Learned estimates of DFT results (not simulated directly)

Bi1 Br6 Rb3 in Pnma; ML-r2SCAN+rVV10; estimated minimum direct band gap with spin-orbit coupling 2.92 eV